In the case of Ti<sub>3</sub>NiO, the room-temperature ML-estimated coefficient of linear thermal expansion is 13.6 ppm/°C.

AlCePd<sub>2</sub> has an ML-estimated linear thermal expansion coefficient that is 15.4 10⁻⁶ K⁻¹.